Calculated results with some random noise added

approximate HSE06 hybrid DFT predicts that a Zr substitutional on Si neighboring a Zr substitutional on Si in alpha-quartz SiO2 [P3_221] has an Eb (positive = bound) for Zr_Si^- + Zr_Si^0 ⇌ (Zr_Si–Zr_Si)^- of 0.62 eV.

approximate HSE06 hybrid DFT predicts that a La substitutional on Hf neighboring interstitial H in monoclinic ordered Hf0.5Zr0.5O2 [Pc] (ordered alloy) has an Eb (positive = bound) for La_Hf^0 + H_i^+ ⇌ (La_Hf–H_i)^+ of -0.24 eV.

approximate HSE06 hybrid DFT predicts that substitutional Sn neighboring interstitial Ni in Si has an Eb (positive = bound) for Sn_Si^0 + Ni_i^0 + h⁺ ⇌ (Sn_Si–Ni_i)^+ of 0 eV.

approximate HSE06 hybrid DFT gives a F substitutional on O neighboring a Fe substitutional on Ga in β-Ga2O3 [C2/m] an Eb (positive = bound) for F_O^+ + Fe_Ga^- ⇌ (F_O–Fe_Ga)^0 of 0.93 eV.